Machine-learning estimates, not calculations

RbTmS₂(0001) deposited on BaZnOS(110); ML-predicted r2SCAN+rVV10; ideal work of separation (W_sep) 0.65 J/m2
Nb₂B₃(010) deposited on InNbO₄(010); ML-predicted r2SCAN+rVV10 (remark: this method failed a lab check: work of separation); ideal work of separation (W_sep) 2.91 J/m2
Sr₃SnO(100) deposited on DyH₂(111); ML-predicted r2SCAN+rVV10; ideal work of separation (W_sep) 0.95 J/m2
LiZn(110) deposited on RbO(001); ML-predicted r2SCAN+rVV10 (remark: this method failed a lab check: work of separation); ideal work of separation (W_sep) 0.38 J/m2
Nb₃Au(100) deposited on NaBr(100); ML-predicted r2SCAN+rVV10 (remark: this method failed a lab check: work of separation); ideal work of separation (W_sep) 0.69 J/m2
WSe₂(0001) deposited on WS₂(0001); ML-predicted r2SCAN+rVV10; ideal work of separation (W_sep) 0.39 J/m2
PrH₂(110) deposited on ZnF₂(100); ML-predicted r2SCAN+rVV10 (remark: this method failed a lab check: work of separation); ideal work of separation (W_sep) 1.58 J/m2
Co₂MnSi(211) deposited on tetragonal YSi₂(001); ML-predicted r2SCAN+rVV10; ideal work of separation (W_sep) 3.45 J/m2
R-3m KNdS2(10-14) on Pa-3 MgSe2(110); ML-predicted r2SCAN+rVV10; ideal work of separation (W_sep) 0.6 J/m2
Sm₂O₂Se(011̄1) deposited on KLuS₂(101̄1); ML-predicted r2SCAN+rVV10; ideal work of separation (W_sep) 0.58 J/m2
R-3m Bi(0001) on R-3m RbTbS2(10-11); ML-predicted r2SCAN+rVV10 (remark: this method failed a lab check: work of separation); ideal work of separation (W_sep) 0.25 J/m2
Sm₂O₂Se(011̄1) deposited on SrMoO₄(001); ML-predicted r2SCAN+rVV10; ideal work of separation (W_sep) 0.76 J/m2
AlTi₄N₃(0001) deposited on Li₂CeN₂(0001); ML-predicted r2SCAN+rVV10 (remark: this method failed a lab check: work of separation); ideal work of separation (W_sep) 0.96 J/m2
NdCd(100) deposited on NdPt₂(110); ML-predicted r2SCAN+rVV10; ideal work of separation (W_sep) 3.25 J/m2
PbBr₂(001) deposited on PbClF(001); ML-predicted r2SCAN+rVV10; ideal work of separation (W_sep) 0.28 J/m2
FeSe₂(010) deposited on Rh₂S₃(001); ML-predicted r2SCAN+rVV10; ideal work of separation (W_sep) 1.36 J/m2